Machine-learning estimates, not calculations

Lu on Hf's site next to Te on O's site in polar orthorhombic HfO2 was studied in ML-HSE06 (remark: shallow levels aren't counted), where its position of the +5/+3 level above the VBM equals 0.98 eV.
An oxygen vacancy beside manganese in place of one aluminum atom in sapphire (Al2O3) was studied in ML-HSE06 (remark: shallow levels aren't counted), where its +2/+1 ionization level above the VBM equals 2.33 eV.